Estimates, from a fitted model

For each compound: ML-estimated lattice thermal conductivity [W/m·K]; ML-estimated ΔH_f [eV per atom]; ML-estimated shear modulus [gigapascals]
MgZr(NiSb)2 is 3.5, -0.69, 55
GeTe3Pd is 1.9, -0.23, 14
Ca0.874Nd0.046Fe4Sb12.04 is 1.5, -0.18, 52
Cu0.01Sb0.02Bi1.98S3 is 0.9, -0.30, 19
CdAg4As2 is 0.55, -0.02, 20
potassium titanium copper selenide K2TiCu2Se4 is 1.2, -1.04, 17
TiNiAs2 is 6.9, -0.66, 62
TlCeS2 is 1.6, -1.70, 22